Estimated by a model fitted to DFT

According to estimated HSE06, substitutional phosphorus on the oxygen sublattice beside fluorine on the oxygen site in monoclinic HfO2 has a binding energy (positive if they attract) (F_O(+1) + P_O(-1) → F_O–P_O(0)) of 0.52 eV.

According to ML-predicted HSE06, the Ti_Si-Si_i complex in silicon has a neutral complex dissociation energy of 0.81 eV.

At the ML-predicted HSE06 level, Cl on As's site next to interstitial H in zinc-blende GaAs shows a binding energy (Fermi level at the conduction band's bottom) of 0.91 eV.

According to ML-HSE06, substitutional Ge on the Zn site paired with one Sn atom in place of a host Ga atom at nearest-neighbour distance in crystalline InGaZnO4, with Ga and Zn ordered in rows has a binding energy for all-neutral constituents of -0.65 eV.

According to ML-HSE06, the 1NN complex of Ag substituting for C with C substituting for Si in 4H-SiC has a binding energy of the complex formed via Ag_C(-3) + C_Si(0) → Ag_C–C_Si(-3) of 1.68 eV.

At the ML-HSE06 level, the Ba_Zr-P_Zr complex in baddeleyite (ZrO2) shows an energy released by the reaction Ba_Zr(+1) + P_Zr(+1) → Ba_Zr–P_Zr(+2) of 1.35 eV.

At the estimated HSE06 level, Al on Si's site next to interstitial Fe in α-quartz SiO2 shows a binding energy (positive if they attract) (between neutral defects) of 4.44 eV.

According to estimated HSE06, Ga in place of one Mg atom next to a Hf_Mg substitution in rock-salt MgO has a fixed-charge binding energy (q = -1) of 0.65 eV.

At the ML-HSE06 level, substitutional Na on the Al sublattice next to a Cr_i interstitial in wurtzite AlN [P63mc] shows a binding energy (positive if they attract) (Na_Al(-2) + Cr_i(0) → Na_Al–Cr_i(-2)) of 0.58 eV.

According to ML-estimated HSE06, Ta in place of one Si atom beside substitutional B on the Si sublattice in beta-Si3N4 has a neutral-state association energy of 3.92 eV.

According to ML-predicted HSE06, the In_Be substitutional defect and the Sr_Be substitutional defect side by side in wurtzite BeO has a complex binding energy for total charge +2 of -0.35 eV.

According to ML-HSE06, one Fe atom in place of a host Ga atom and a single Ga interstitial side by side in α-GaN has a binding energy (positive if they attract) (Fe_Ga(0) + Ga_i(+2) → Fe_Ga–Ga_i(+2)) of 2.41 eV.

According to estimated HSE06, the Mn_Ce-Co_i pair in ceria (CeO2) [Fm-3m] has a binding energy (positive if they attract) (Mn_Ce(0) + Co_i(+3) → Mn_Ce–Co_i(+3)) of 0.96 eV.